Machine-learning estimates, not calculations

1. GaP (F-43m), Ni migration by the interstitial mechanism, zinc-blende, charge +2: ML-r2SCAN long-range migration barrier 0.78 eV
2. WSe2, 0 state of interstitial Ge atoms, bulk 2H: ML-estimated r2SCAN migration barrier 1.05 eV
3. GaAs (F-43m), bromine hopping via vacancies, zinc-blende, on As's site, paired with a vacancy of As, charge +3: ML-estimated HSE06 migration barrier 2.41 eV
4. ZrSiO4, diffusing N interstitials, q = -1, zircon-type: ML-predicted r2SCAN kinetic barrier to long-range diffusion 1.22 eV